amorphous Ta2Zr2O9 on AlGaAs2 by ML-r2SCAN with hybrid band edges (remark: a learned potential made the glass; this method failed a lab check) => electron tunneling barrier 0.60 eV
a-Al0.9Y0.1O0.91N0.39/gallium nitride insulator-semiconductor interface by ML-r2SCAN with hybrid band edges (remark: a learned potential made the glass; this method failed a lab check) => electron tunneling barrier 1.84 eV
a-TiO1.22N0.52/monolayer molybdenum disulfide insulator-semiconductor interface by ML-r2SCAN with hybrid band edges (remark: a learned potential made the glass; this method failed a lab check) => electron tunneling barrier 0.32 eV
a-Al0.8Be0.2O1.4/gallium nitride insulator-semiconductor interface by ML-r2SCAN with hybrid band edges (remark: a learned potential made the glass; this method failed a lab check) => electron tunneling barrier 2.67 eV